Machine-learning estimates, not calculations

hexagonal Ta$_5$N$_6$(10$\bar{1}$0) on a CsCl-type HoHg(100) substrate by surrogate r2SCAN+rVV10 => W$_{sep}$ 4.4 J/m^2
P-62m Pt2Ge(10-10) on I4/mcm Ta2B(211) by surrogate r2SCAN+rVV10 => W$_{sep}$ 4.45 J/m^2
tetragonal TiAlN$_2$(001) [rock salt (100)] on a hexagonal YGa$_2$(0001) substrate by surrogate r2SCAN+rVV10 => W$_{sep}$ 2.13 J/m^2
cubic YPt$_3$(100) on a cubic FeSi(110) substrate by surrogate r2SCAN+rVV10 (remark: this method failed a lab check: work of separation) => W$_{sep}$ 4.36 J/m^2
orthorhombic Ag$_3$AsS$_4$(010) on an orthorhombic PtO$_2$(010) substrate by surrogate r2SCAN+rVV10 => W$_{sep}$ 0.85 J/m^2
hexagonal MoN(11$\bar{2}$0) on a cubic Mg$_2$Sn(111) substrate by surrogate r2SCAN+rVV10 (remark: this method failed a lab check: work of separation) => W$_{sep}$ 1.86 J/m^2
orthorhombic PtSi(011) on a trigonal BaMg$_2$As$_2$(10$\bar{1}$1) substrate by surrogate r2SCAN+rVV10 (remark: this method failed a lab check: work of separation) => W$_{sep}$ 1.29 J/m^2
ferroelectric orthorhombic HfO$_2$(100) on a cubic BAs(110) substrate by surrogate r2SCAN+rVV10 => W$_{sep}$ 0.98 J/m^2
I41/amd Sn(101) on Pnnm Ti2Se(100) by surrogate r2SCAN+rVV10 => W$_{sep}$ 2.36 J/m^2
rock-salt InTe(110) on a rhombohedral CsGeI$_3$(11$\bar{2}$0) substrate by surrogate r2SCAN+rVV10 (remark: this method failed a lab check: work of separation) => W$_{sep}$ 0.3 J/m^2
tetragonal Ni$_3$P(110) on a monoclinic Ga$_2$O$_3$(100) substrate by surrogate r2SCAN+rVV10 (remark: this method failed a lab check: work of separation) => W$_{sep}$ 1.06 J/m^2
orthorhombic Nb$_2$C(100) on a wurtz-stannite AgCd$_2$GaS$_4$(100) substrate by surrogate r2SCAN+rVV10 (remark: this method failed a lab check: work of separation) => W$_{sep}$ 2.59 J/m^2
CsCl-type TmTl(111) on a bcc Li(110) substrate by surrogate r2SCAN+rVV10 => W$_{sep}$ 1.57 J/m^2
Sc(0001) bonded to BaSO$_4$(100) (baryte type) by surrogate r2SCAN+rVV10 (remark: this method failed a lab check: a work of adhesion's change between two substrates) => W$_{sep}$ 1.11 J/m^2
fcc Au(111) on a CaFe2O4-type SrY$_2$O$_4$(001) substrate by surrogate r2SCAN+rVV10 (remark: this method failed a lab check: work of separation) => W$_{sep}$ 1.01 J/m^2
bcc Na(100) on an orthorhombic ZrGe$_2$(010) substrate by surrogate r2SCAN+rVV10 => W$_{sep}$ 1.36 J/m^2